Update: Hf₀.₄₂Nb₀.₅₈B₂ ML-estimated microhardness is 22.7 GPa.
Update: Lu₀.₈₅Cu₀.₁₅ ML-estimated photoelectric work function is 3.5 eV.
Update: MgSi ML-estimated formation enthalpy is -0.21 eV/atom.
Update: erbium hafnate (Er₂Hf₂O₇) ML-estimated bulk modulus is 150 GPa.
Update: Nb₂Tl₃CuTe₁₂ ML-estimated volume per atom is 30 Å³/atom.
Update: Rb₆Co₉MoWS₁₆ ML-estimated direct band-gap energy is 0.81 electron volts.
Update: BaCa1.95Yb0.05As2 ML-estimated band gap energy is 1.1 electron volts.
Update: monoclinic BaSi₀.₇₅Ge₀.₂₅P₂O₈ [C2/m] ML-estimated Debye temperature θ_D is 475 kelvin.
Update: trigonal K₃LaP₂O₈ (P3̄) ML-estimated volume per atom is 15.0 Å³/atom.
Update: Rb₂Mn₂S₃ ML-estimated photoelectric work function is 3.0 eV.
Update: CuCr₁.₄Sn₀.₆S₄ ML-estimated thermal conductivity κ is 1.80 W/(m K).
Update: KZnPO₃ ML-estimated band gap energy is 6.5 electron volts.
Update: tetragonal Zn₁.₅₂Cd₁.₄₈P₂ (P4₂/nmc) ML-estimated band gap energy is 1.0 electron volts.
Update: ScSiRh₃ ML-estimated Debye temperature θ_D is 237 kelvin.
Update: CsAuSe₂ ML-estimated volume per atom is 32 Å³/atom.
Update: cubic Ti₀.₇₅Zr₀.₂₅C₀.₈₂ (Fm3̄m) ML-estimated a-axis lattice constant is 7.26 ångströms.